Q: What does ML-r2SCAN meta-GGA give for GaRuMg (Cmcm, orthorhombic)?
A: The density is 6.8 g/cm³.